# Properties predicted by machine learning for known or invented materials (not first-principles results)

We ran ML-r2SCAN+rVV10 on OSe5Sn6 in C2/m, monoclinic and found that its predicted band gap is 0.00 eV.